# Neural-network predictions for materials that may not exist

formula, space group, method, remark, estimated energy band gap [eV]
Sr15CaHf16O48, I-42m, ML-HSE06 hybrid DFT, -, 5.78
CsNaLi₂Er₂S₅, "Cmcm, orthorhombic", ML-HSE06 hybrid DFT, 4f levels left out, 3.34
RbTlOsF6, P312, ML-HSE06 hybrid DFT, -, 2.23
Sc₅AgIn₄, "P4/mmm, tetragonal", ML-HSE06 hybrid DFT, -, 0.00